Estimates for ideal, clean interfaces

Pm3̄m Rb₃AuO (100)/F4̄3m BeTe (100) junction by ML-estimated r2SCAN+rVV10 => work of separation W_sep 1.2 J/m2